Estimated by a model fitted to DFT

delafossite PtCoO2 (11-20)/tetragonal Mn2Au (110) by ML-estimated r2SCAN+rVV10 → work of separation W_sep 2.83 J/m^2
I41md NbAs(103) on Fm-3m Ar(100) by ML-estimated r2SCAN+rVV10 (remark: this method failed a lab check: work of separation) → work of separation W_sep 0.18 J/m^2
CsCl-type YbIn (110)/rhombohedral Y2C (0001) by ML-estimated r2SCAN+rVV10 → work of separation W_sep 2 J/m^2
orthorhombic Nb2C (100)/orthorhombic ZnSiN2 (120) by ML-estimated r2SCAN+rVV10 (remark: this method failed a lab check: work of separation) → work of separation W_sep 3.68 J/m^2
R-3m MoB2(10-14) on Pm-3m LiTl(110) by ML-estimated r2SCAN+rVV10 → work of separation W_sep 1.93 J/m^2
fluorite-type PtIn2 (110)/tetragonal NbAs (001) by ML-estimated r2SCAN+rVV10 → work of separation W_sep 3.06 J/m^2
Pm-3m TbHg(100) on Pa-3 RuSe2(100) by ML-estimated r2SCAN+rVV10 (remark: this method failed a lab check: work of separation) → work of separation W_sep 3.16 J/m^2
hexagonal Ni3N (10-11)/TiO2 (100) (P42/mnm) by ML-estimated r2SCAN+rVV10 (remark: this method failed a lab check: work of separation) → work of separation W_sep 1.69 J/m^2
tetragonal WSi2 (001)/cubic CuI (100) by ML-estimated r2SCAN+rVV10 (remark: this method failed a lab check: work of separation) → work of separation W_sep 1 J/m^2
orthorhombic ZrSi (010)/D022 NbGa3 (001) by ML-estimated r2SCAN+rVV10 → work of separation W_sep 3.99 J/m^2
monoclinic MoO2 (10-1)/fcc Al (111) by ML-estimated r2SCAN+rVV10 → work of separation W_sep 2.68 J/m^2
F-43m InP(110) on Pnma YAlO3(100) by ML-estimated r2SCAN+rVV10 → work of separation W_sep 0.68 J/m^2
trigonal ZrTe2 (0001)/hexagonal K3Bi (0001) by ML-estimated r2SCAN+rVV10 (remark: this method failed a lab check: work of separation) → work of separation W_sep 0.52 J/m^2
In(101) on C-ended Ti3AlC(111) (antiperovskite structure) by ML-estimated r2SCAN+rVV10 (remark: this method has passed no lab check, and failed one on pairs that react) → work of separation W_sep 2.11 J/m^2
fcc Cu (100)/orthorhombic Nb5B6 (010) by ML-estimated r2SCAN+rVV10 → work of separation W_sep 3.65 J/m^2
cubic LaRh2 (110)/hexagonal Ti (0001) by ML-estimated r2SCAN+rVV10 → work of separation W_sep 4.49 J/m^2
tetragonal BaNb7O9 (001)/tetragonal ZrH2 (101) by ML-estimated r2SCAN+rVV10 → work of separation W_sep 1.26 J/m^2
Fm-3m Ag(110) on P3121 BeF2(10-10) by ML-estimated r2SCAN+rVV10 (remark: this method failed a lab check: work of separation) → work of separation W_sep 0.46 J/m^2
cubic Ar (100)/rock-salt CdO (100) by ML-estimated r2SCAN+rVV10 → work of separation W_sep 0.17 J/m^2
WC-type MoP (0001)/orthorhombic LaGaO3 (110) by ML-estimated r2SCAN+rVV10 (remark: this method failed a lab check: work of separation) → work of separation W_sep 1.9 J/m^2
Al3Sc (111) on La-terminated X1 oxyorthosilicate-type La2SiO5 (010) by ML-estimated r2SCAN+rVV10 (remark: this method failed a lab check: a work of adhesion's change between two substrates) → work of separation W_sep 1.36 J/m^2
trigonal Ti2O (01-11)/cubic ScPt3 (100) by ML-estimated r2SCAN+rVV10 → work of separation W_sep 4.41 J/m^2
trigonal Ti2O (01-11)/chalcopyrite MgGeP2 (001) by ML-estimated r2SCAN+rVV10 (remark: this method failed a lab check: work of separation) → work of separation W_sep 2.24 J/m^2
Fm-3m TaC(100) on Fm-3m LuN(100) by ML-estimated r2SCAN+rVV10 (remark: this method failed a lab check: work of separation) → work of separation W_sep 1.09 J/m^2
AgMg (110) on BaO-terminated cubic perovskite-type BaTiO3 (001) by ML-estimated r2SCAN+rVV10 (remark: this method failed a lab check: a work of adhesion's change between two substrates) → work of separation W_sep 0.57 J/m^2
orthorhombic Mo2C (010)/WC-type ZrTe (10-11) by ML-estimated r2SCAN+rVV10 → work of separation W_sep 3.67 J/m^2
tetragonal HfO2 (100)/zinc-blende ZnTe (110) by ML-estimated r2SCAN+rVV10 → work of separation W_sep 0.75 J/m^2
tetragonal HfH2 (112)/cubic NbC (100) by ML-estimated r2SCAN+rVV10 → work of separation W_sep 2.87 J/m^2
Pm-3m LiTl(110) on P4/mmm TiAl(101) by ML-estimated r2SCAN+rVV10 → work of separation W_sep 1.88 J/m^2
I41/amd YSi2(001) on Pm-3m BaMoO3(100) by ML-estimated r2SCAN+rVV10 → work of separation W_sep 2.43 J/m^2
orthorhombic VB (001)/cubic AgCl (100) by ML-estimated r2SCAN+rVV10 (remark: this method failed a lab check: work of separation) → work of separation W_sep 1.9 J/m^2
P-4m2 CdZnTe2(112) [zincblende (110)] on R-3m RbSmO2(0001) by ML-estimated r2SCAN+rVV10 → work of separation W_sep 0.29 J/m^2